Surrogate-model predictions

Pm-3m YPd3(110) on R-3 CaSnO3(10-14) by surrogate r2SCAN+rVV10 (remark: this method failed a lab check: work of separation) → work of separation 2.04 J/m2
monoclinic Cu$_{2}$GeS$_{3}$(010) on cubic Sc$_{4}$C$_{3}$(110) by surrogate r2SCAN+rVV10 → work of separation 2.78 J/m2
film of Ce(001) on La$_{2}$SiO$_{5}$(100) by surrogate r2SCAN+rVV10 (remark: this method failed a lab check: a work of adhesion's change between two substrates) → work of separation 1.22 J/m2
monoclinic La$_{2}$Si$_{2}$O$_{7}$(011) on rhombohedral MoS$_{2}$(0001) by surrogate r2SCAN+rVV10 → work of separation 0.32 J/m2
orthorhombic InS(010) on rhombohedral Sr$_{2}$NI(10$\bar{1}$4) by surrogate r2SCAN+rVV10 → work of separation 0.94 J/m2
hexagonal Sr(0001) on L12 NbIr$_{3}$(100) by surrogate r2SCAN+rVV10 → work of separation 2.66 J/m2
cubic AcH$_{2}$(111) on tetragonal MoSi$_{2}$(101) by surrogate r2SCAN+rVV10 → work of separation 1.85 J/m2
α-Po(100) on orthorhombic AlInN$_{2}$(110) [wurtzite (10-10)] by surrogate r2SCAN+rVV10 (remark: this method failed a lab check: work of separation) → work of separation 0.98 J/m2
P21/m MoTe2(001) on P6/mmm SrPd5(10-10) by surrogate r2SCAN+rVV10 → work of separation 1.44 J/m2
orthorhombic Nb$_{2}$C(100) on trigonal MgBe$_{2}$N$_{2}$(0001) by surrogate r2SCAN+rVV10 (remark: this method failed a lab check: work of separation) → work of separation 1.83 J/m2
tetragonal TaO$_{2}$(101) on cubic CeO$_{2}$(111) by surrogate r2SCAN+rVV10 (remark: this method failed a lab check: work of separation) → work of separation 2.3 J/m2
cubic CdSe(110) on orthorhombic YF$_{3}$(010) by surrogate r2SCAN+rVV10 → work of separation 0.42 J/m2